Predictions of a model fitted to DFT (not first-principles results):

Compound  Symmetry  System  Functional  Result
Pd$_2$Zn$_2$CuAgSi$_2$Te$_8$  P$\bar{4}$, No. 81  temperature: 300  ML-r2SCAN  average LTC at room temperature excluding isotope scattering, from r2SCAN Boltzmann transport calculations 2.26 W m⁻¹ K⁻¹
PrAlWO6  Pna21  temperature: 300  ML-r2SCAN  average LTC at room temperature excluding isotope scattering, from r2SCAN Boltzmann transport calculations 6.0 W m⁻¹ K⁻¹
In$_2$PbSe$_4$  Pnma, No. 62  temperature: 300  ML-r2SCAN+rVV10  average LTC at room temperature excluding isotope scattering, from r2SCAN Boltzmann transport calculations 0.58 W m⁻¹ K⁻¹
Ba3V2PoS3O3  P63  at 300 K  ML-r2SCAN+U  phonon thermal conductivity of the isotopically pure crystal 1.41 W m⁻¹ K⁻¹